Neural-network predictions for possibly hypothetical materials (not calculations):

| Compound | Functional | Remark | Unrelaxed work of separation [J/m2] |
|---|---|---|---|
| a-HfSiO4 with a Sc3Pt metal gate | ML-DFT (r2SCAN) | a learned potential made the glass | 3.04 |
| a-Al2O3 with a Sb3Al metal gate, with 7 interfacial O atoms per nm² | ML-DFT (r2SCAN) | a learned potential made the glass | 2.66 |
| crystalline BiRu on amorphous ZrO2 | ML-DFT (r2SCAN) | a learned potential made the glass | 0.39 |
| a-SiO2 with a MoSc metal gate | ML-DFT (r2SCAN) | a learned potential made the glass | 3.20 |
| a-HfO2 with a NiTi metal gate | ML-DFT (r2SCAN) | a learned potential made the glass | 3.42 |
| a-ZrO2 with a crystalline Ru3Ni metal gate | ML-DFT (r2SCAN) | a learned potential made the glass | 1.63 |
| Ir3Ta on amorphous HfO2 | ML-DFT (r2SCAN) | a learned potential made the glass | 2.60 |
| a-Al2O3 with a largely disordered AuTl metal gate, with 7 interfacial O atoms per nm² | ML-DFT (r2SCAN) | a learned potential made the glass | 2.15 |
| a-HfO2 with a largely disordered Pb3Ru metal gate | ML-DFT (r2SCAN) | a learned potential made the glass | 0.31 |
| crystalline Ti3MoN4 on amorphous HfO2 | ML-DFT (r2SCAN) | a learned potential made the glass | 1.86 |
| crystalline Ru3Zr on amorphous Al2O3 | ML-DFT (r2SCAN) | a learned potential made the glass | 3.02 |
| a-ZrO2 with an AuCa metal gate | ML-DFT (r2SCAN) | a learned potential made the glass | 2.45 |
| crystalline Cu3Fe on amorphous ZrO2 with 4.5 O/nm² between them | ML-DFT (r2SCAN) | a learned potential made the glass | 2.58 |
| a-HfO2 with an Os3Bi metal gate, with 4.5 interfacial O atoms per nm² | ML-DFT (r2SCAN) | a learned potential made the glass | 1.61 |
| crystalline Rh3Hf on amorphous ZrO2 | ML-DFT (r2SCAN) | a learned potential made the glass | 3.09 |
| a-ZrO2 with a crystalline Ti3Pt metal gate | ML-DFT (r2SCAN) | a learned potential made the glass | 4.55 |
| a-HfO2 with an Y3Ta metal gate | ML-DFT (r2SCAN) | a learned potential made the glass | 3.77 |
| a-Al2O3 with a MgW metal gate | ML-DFT (r2SCAN) | a learned potential made the glass | 1.71 |
| crystalline ZrC on amorphous HfSiO4 | ML-DFT (r2SCAN) | a learned potential made the glass | 1.32 |
| a-ZrO2 with a crystalline Ir3Ru metal gate, with 2 interfacial O atoms per nm² | ML-DFT (r2SCAN) | a learned potential made the glass | 1.81 |
| a-HfO2 with a BaTa metal gate | ML-DFT (r2SCAN) | a learned potential made the glass | 2.33 |
| a-Al2O3 with a Pd3Hf metal gate | ML-DFT (r2SCAN) | a learned potential made the glass | 1.49 |
| a-SiO2 with a ScSb metal gate | ML-DFT (r2SCAN) | a learned potential made the glass | 0.87 |
| a-Al2O3 with an Ag3Rh metal gate | ML-DFT (r2SCAN) | a learned potential made the glass | 0.60 |